These calculated values have been blurred a little, so none is exact.

For the Hg₀.₃₇₅Mg₀.₆₂₅Se₀.₀₆₂₅Te₀.₉₃₇₅/CdTe heterojunction, coherently strained to (001)-oriented CdTe, the hole barrier from the first layer into the second at the approximate HSE06 + spin-orbit coupling level of theory is -0.11 eV.
Note on the Al–vacancy pair moving on the Cu sublattice in fcc copper: vacancy formation energy with approximate r2SCAN is 0.8 eV.
Approximate HSE06 puts the binding energy (positive if they attract) (between neutral defects) for a Mg dopant on an Al site complexed with a N dopant on an O site (Mg_Al–N_O) in alpha-alumina at about 1.27 eV.
As for the second variant of the Σ17(410) grain boundary in molybdenum with carbon replacing the host atom at the crowded site, the segregation energy per defect with approximate LDA (Quantum ESPRESSO, on a learned potential's structure) comes out at about -2.6 eV.
Our approximate r2SCAN estimate of the lowest energy found relative to the nearest pair (charge +1, 3.61 Å apart) for a Sc dopant on a Zr site complexed with a vacant O site (Sc_Zr–Va_O) in m-zirconia is 0.4 eV.
Within approximate r2SCAN, the segregation energy per defect for the S-segregated Σ5(310) boundary in Cu (interstitial position 1) comes to -1.01 eV.
The approximate HSE06 number for the binding energy (positive if they attract) (between neutral defects) of a P dopant on a Si site complexed with a Zr dopant on a Si site (P_Si–Zr_Si) in low quartz (silica) is 0.15 eV.
According to approximate r2SCAN, the binding energy (positive if they attract) (C_Si(0) + O_i(+1) → C_Si–O_i(+1)) for a C dopant on a Si site complexed with interstitial O (C_Si–Oᵢ) in alpha-quartz silica equals 1.53 eV.
The table lists the approximate r2SCAN+rVV10 with HSE06 band edges electron barrier from the lower sheet into the upper for the BiTeBr/ZrS₂ vdW heterojunction as about -0.41 eV.
In the case of the GaAs₀.₁₂₅P₀.₅₆₂₅Sb₀.₃₁₂₅/AlP heterojunction, coherently strained to (001)-oriented GaAs, the hole barrier from the first layer into the second from approximate HSE06 + spin-orbit coupling is 1.03 eV.
We report the approximate r2SCAN migration barrier (along [1 -1 0]) for N migration by the interstitial mechanism in SnO2 (P42/mnm, rutile, charge +1, unpaired electrons: 2) (remark: If the spin changes on the way, to 0 unpaired electrons, the barrier in r2SCAN could be as low as 1.06 eV; If the spin changes on the way, to 0 unpaired electrons, the barrier in HSE06 could be as low as 1.03 eV) as 1.34 eV.
For a Mg dopant on a Zn site complexed with a vacant O site (Mg_Zn–Va_O) in monoclinic IGZO (P2/m, #10, alloy in an ordered configuration), the approximate HSE06 binding energy (positive if they attract) (between neutral defects) is about -0.2 eV.
Estimated binding energy (positive if they attract) (between neutral defects) for B on Ga's site next to Mn on Ga's site in wurtzite GaN (P63mc) (approximate HSE06): 0.1 eV.
Approximate r2SCAN | the Co–vacancy pair moving on the Ti sublattice in hcp titanium (remark: The search reached its limit of time before it had tried every likely hop, so a lower path is likelier than usual) | solute-vacancy binding energy (positive if they attract) | 0.35 eV
The table lists the approximate r2SCAN lowest energy found relative to the nearest pair (charge -1, 5.06 Å apart) for a Nb dopant on a W site complexed with an O dopant on a S site (Nb_W–O_S) in tungstenite (tungsten disulfide) (P6₃/mmc, #194) as 0.3 eV.
System: Ru diffusing interstitially in wurtzite zinc oxide (triply positive, unpaired electrons: 1) (remark: The search reached its limit of time before it had tried every likely hop, so a lower path is likelier than usual); functional: approximate r2SCAN; migration barrier (in all three dimensions): about 1.4 eV.
Question: For a B dopant on an Al site complexed with a Ge dopant on an Al site (B_Al–Ge_Al) in wurtzite aluminum nitride, what is the metastable transition level above valence band (0/-1) in approximate r2SCAN? Answer: about 3.88 eV.
Estimated transition level above valence band (+1/0) for antisite B on the N sublattice complexed with a C dopant on a N site (B_N–C_N) in h-boron nitride (approximate r2SCAN): about 1.5 eV.
